{"formula": "La4NiPd", "sg": "P-3m1", "xc": "ML-r²SCAN", "Drude plasma energy ħΩ_p [eV]": 3.0}
{"formula": "Hf3NiRu2", "sg": "P4/mmm", "xc": "ML-r²SCAN", "shear modulus [GPa]": 86}
{"formula": "hexagonal CuI (11-20)/monoclinic LuNbO4 (010) junction", "xc": "ML-r²SCAN+rVV10 with HSE06 band edges", "valence band offset (film relative to the substrate) [eV]": 3.4}
{"formula": "NaBiF4", "sg": "P4/mmm, no. 123", "xc": "ML-r²SCAN", "remark": "without LO-TO splitting", "maximum zone-center phonon frequency (no LO-TO splitting) [cm-1]": 373}
{"formula": "Mg3Ti2Ag2", "sg": "Im-3m", "case": "(110) surface", "xc": "ML-r²SCAN", "work function φ [eV]": 3.9}
{"formula": "Y2Au3Zn8Ga6", "sg": "R-3m, no. 166", "xc": "ML-r²SCAN", "resistivity ρ at 300 K [micro-ohm cm]": 26}
{"formula": "NaCuNpSe3", "sg": "Cmcm, no. 63", "xc": "ML-r²SCAN", "effective hole mass [mₑ]": 2.2}
{"formula": "Zr3Au on Si(110)", "xc": "ML-r²SCAN", "interfacial energy γ [J m-2]": -0.5}
{"formula": "a-ZrO2 covered by W3Sc", "xc": "ML-r²SCAN", "remark": "a learned potential made the glass", "unrelaxed interfacial separation energy per unit area [J m-2]": 4.0}
{"formula": "MgGa4As4S", "sg": "Cm, no. 8", "case": "temperature: 300", "xc": "ML-r²SCAN", "mean κ_lat at 300 K with no phonon–isotope scattering (r2SCAN phonon BTE) [W/m·K]": 20}
{"formula": "ZnGaSnAs3", "sg": "P21, no. 4", "case": "(10-2) face, from the bulk band edges", "xc": "ML-r²SCAN+rVV10", "ionization potential [eV]": 5.0}
{"formula": "In0.3125Ga0.6875As0.25Sb0.75/In0.875Ga0.125As0.8125P0.1875 interface, pseudomorphic on InAs(001)", "xc": "ML-HSE06 + SOC", "remark": "this method failed a lab check", "valence band offset (first layer relative to the second layer) [eV]": 0.5}
{"formula": "Al2SnSe", "sg": "I-42d, no. 122", "case": "(110) face", "xc": "ML-r²SCAN", "ionization potential [eV]": 4.9}
{"formula": "Ta5Nb6Mo", "sg": "Cmmm", "case": "(010) surface", "xc": "ML-GGA-PBEsol", "surface energy per unit area [J m-2]": 2.5}
{"formula": "rock salt-type KBr (001) with an Ir (001) overlayer", "xc": "ML-r²SCAN+rVV10 with HSE06 band edges", "n-type Schottky barrier [eV]": 2.6}
{"formula": "zircon-type YVO4 (100) with a Sr (111) overlayer", "xc": "ML-r²SCAN+rVV10", "remark": "this method failed a lab check", "separation work [J m-2]": 1.3}